Estimates, from a fitted model

Reminder to self: ML-estimated high-frequency dielectric constant of As3Ru = 20.